W3As4 (I4/mmm, tetragonal) | ML-r2SCAN+rVV10 | estimated electronic band gap: 0.00 eV
Ba2HfRuSiO3 (P4/nmm) | ML-r2SCAN | estimated electronic band gap: 0.00 eV
TiZnSi2S6 (R3) | ML-r2SCAN+rVV10 | estimated electronic band gap: 0.64 eV
Ir27Os8V5 (P-6m2, hexagonal) | ML-r2SCAN | estimated electronic band gap: 0.00 eV
Gd4As3PSe2O10 (Pm) | ML-r2SCAN+D4 | estimated electronic band gap: 2.02 eV
Ni2Au2In (Imma) | ML-r2SCAN+rVV10 | estimated electronic band gap: 0.00 eV
SnAl2Pt9 (R-3, rhombohedral) | ML-r2SCAN | estimated electronic band gap: 0.00 eV
TiBi3F13 (R3m, rhombohedral) | ML-r2SCAN+D4 | estimated electronic band gap: 4.17 eV
ScNi3Ti8 (P4/mmm, tetragonal) | ML-r2SCAN | estimated electronic band gap: 0.00 eV
YSrK2Se3I (P2_1/m, monoclinic) | ML-r2SCAN | estimated electronic band gap: 2.58 eV
Sn3InNbS3O7 (Cmcm, orthorhombic) | ML-r2SCAN | estimated electronic band gap: 1.28 eV
Ir5RhLa8 (I-4, tetragonal) | ML-r2SCAN | estimated electronic band gap: 0.00 eV
RhNiNb6 (Pm-3, cubic) | ML-r2SCAN | estimated electronic band gap: 0.00 eV
UNaRb2Br6 (P2_1/c, monoclinic) | ML-r2SCAN+U | estimated electronic band gap: 2.61 eV
RaPO3 (P6_3/mmc, hexagonal) | ML-r2SCAN | estimated electronic band gap: 3.91 eV
Ti6Mn9V5In3 (P-3m1) | ML-r2SCAN | estimated electronic band gap: 0.00 eV